Surrogate-model predictions

ML-r²SCAN+rVV10 predicts that Al (100) grown on BaNb7O9 (001) has a work of interfacial separation of 1.12 J/m^2.
ML-r²SCAN+rVV10 gives Bi4Se3 (0001) grown on RuGa2 (001) (remark: this method failed a lab check: work of separation) a work of interfacial separation of 1.04 J/m^2.
ML-r²SCAN+rVV10 gives Pnma LaGaO3(001) on P4mm BaTiO3(110) a work of interfacial separation of 2.93 J/m^2.
ML-r²SCAN+rVV10 predicts that Nb3Si2 (100) grown on Pd (100) has a work of interfacial separation of 4.78 J/m^2.
ML-r²SCAN+rVV10 predicts that Ti2N (110) grown on MgBe2N2 (0001) (remark: this method failed a lab check: work of separation) has a work of interfacial separation of 1.55 J/m^2.
ML-r²SCAN+rVV10 gives Pm-3m ScPt3(111) on Pm-3m SrHg(100) a work of interfacial separation of 2.53 J/m^2.
ML-r²SCAN+rVV10 predicts that NiTe2 (0001) grown on SrCN2 (11-20) (remark: this method failed a lab check: work of separation) has a work of interfacial separation of 0.41 J/m^2.
ML-r²SCAN+rVV10 gives P6422 TaSi2(0001) on P63/mmc Ti(0001) a work of interfacial separation of 4.85 J/m^2.
ML-r²SCAN+rVV10 gives Cmcm BaZnOS(110) on P63mc CdS(10-10) a work of interfacial separation of 0.94 J/m^2.
ML-r²SCAN+rVV10 gives Ag (111) grown on Ti2C (100) a work of interfacial separation of 2.18 J/m^2.
ML-r²SCAN+rVV10 gives CoSn (20-21) grown on ZnO (10-10) (remark: this method failed a lab check: work of separation) a work of interfacial separation of 1.24 J/m^2.
ML-r²SCAN+rVV10 predicts that ZrGe2 (010) grown on Ca2Ta2O7 (100) (remark: this method failed a lab check: work of separation) has a work of interfacial separation of 0.94 J/m^2.